Compound; Functional; Remark; Static k value
amorphous Si54Al21Sr13Ti12 oxide; ML-r²SCAN; a learned potential made the glass; 6.9
amorphous Sn0.81Hf0.19O2; ML-r²SCAN; a learned potential made the glass; 15
amorphous Al0.52Ca0.48O1.26; ML-r²SCAN; a learned potential made the glass; 10
amorphous B76H17La7 (1.876 g/cc); ML-r²SCAN; a learned potential made the glass; 13
amorphous Hf65Si21Al14 oxynitride with 59% N; ML-r²SCAN; a learned potential made the glass; 19
amorphous Al0.53Na0.28P0.1Si0.09O1.365; ML-r²SCAN; a learned potential made the glass; 6.6
amorphous Ta0.5Ti0.29Si0.13Sn0.08O2.25; ML-r²SCAN; a learned potential made the glass; 17
amorphous Si17Sb18Te65; ML-r²SCAN; a learned potential made the glass; 21